Estimates for ideal, clean interfaces

{"formula": "fcc Au (111)/CrB-type NiB (010) stack", "xc": "estimated r²SCAN+rVV10", "ideal work of separation [J m⁻²]": 2.31}
{"formula": "bcc Cr (111)/cubic TiIr₃ (111) stack", "xc": "estimated r²SCAN+rVV10", "ideal work of separation [J m⁻²]": 4.51}
{"formula": "P6/mmm TiB2(0001) on P6/mmm HfB2(10-11)", "xc": "estimated r²SCAN+rVV10", "ideal work of separation [J m⁻²]": 4.69}
{"formula": "hexagonal Hf₂S (0001)/hexagonal Mn₅Ge₃ (101̄0) stack", "xc": "estimated r²SCAN+rVV10", "ideal work of separation [J m⁻²]": 3.54}